Estimates, from a fitted model

Columns: ML-estimated C11 [GPa]; ML-estimated linear expansion coefficient [10⁻⁶/K]; ML-estimated melting temperature [K]; ML-estimated bulk modulus [GPa]
CaCr2O2C: 280 11 1832 133
BiSF (space group R-3m): 100 19 937 47.8
CsSr0.5Pb0.5F3: 73 21 1157 35.9
Hf0.43Y0.57O1.909: 310 9 2725 167
Gd2 Mg3 O12 Si3: 220 9 1885 132
F2: 6.3 44 78.0 4.01
Nb0.3Mo0.7: 380 5.7 2536 239
lithium auride (space group No. 88): 79 29 1078 65
rubidium calcium bromide: 39 34 970 17.7
Ce2 O7 Sc2 (space group No. 227): 330 9 2338 176
CaSiS3: 61 13 1250 41.7
Al2 Ge3 Mn3 O12: 290 6.3 1764 172
manganese disilicide: 330 11 1498 152
Dy2Ti1.99Co0.01O7: 350 10 2156 206
cobalt monohydride: 320 14 1113 196
strontium bromate: 56 34 776 31.9
Eu1 Pd1 Sn3: 90 15 1098 61
Ti0.8Ni0.2B1.97: 586 7.5 2725 233
Hf0.8Y0.2O1.909: 360 7.5 2567 184
Ge6 Pd1 Tb1 Yb2: 150 13 1325 83
SrMn0.41Nb0.59O3: 240 9 2083 146
Ca6 O8 W1: 200 11 2239 117
Sn0.92Ni0.08: 80 19 561 53
Al2 Pb5 Tb1: 70 19 830 51
Bi1 Cl4 Ga1 Te1: 31 20 613 18.1
cerium monocarbide: 150 9 2133 88
La1 P1 S4: 70 12 1345 44.4
BaI0.08Cl0.92F (space group P4/nmm): 71 26 1257 44.4
Mn0.9212Cd0.0588Mg0.01Ca0.01CO3: 220 13 1310 111
Ca1 Cr1 O2: 200 11 2145 119
calcium thiosilicate (space group No. 148): 66 11 1580 47.7
In5 Mn2: 90 21 860 59